CdCuO2 in R-3m, oxygen monovacancy by ML-DD-RSH-CAM (remark: further charges may be stable) => transition level ε(+/0) measured from the VBM 1.86 eV
bcc Ta(110)/tetragonal Bi2O2Te(103) by ML-r2SCAN+rVV10 (remark: this method failed a lab check) => work of interfacial separation 3.05 J m⁻²
Ag5S6 in R-3, (0001) face by ML-r2SCAN => surface energy 0.23 J m⁻²
Zr7Ge6Te2S18O6 in P4_2/mnm, (001) face by ML-r2SCAN => ionisation energy 5.96 eV
YbSc3BiB5O15 in R-3 by ML-r2SCAN => bulk modulus 155 GPa
amorphous Sr55Sb45 oxynitride with 27% N by ML-r2SCAN (remark: a learned potential made the glass) => formation energy -1.97 eV/atom
ZnCa2SrAsCl5 in P-1 by ML-r2SCAN+rVV10 => average electron effective mass 0.59 m0
NiLaC2 in Amm2, (013) face by ML-r2SCAN => electron work function 2.63 eV